Estimated by a model fitted to DFT

Q: What does ML-r²SCAN+rVV10 give for tetragonal Mo3B2(110)/delafossite PtCoO2(0001)?
A: The work of separation is 6.7 J m-2.

Task: estimate the ML-r²SCAN+rVV10 result for Pm-3m NdB6(111) on R-3m Ba3As2O8(0001) (remark: this method failed a lab check: work of separation).
Answer: work of separation 0.7 J m-2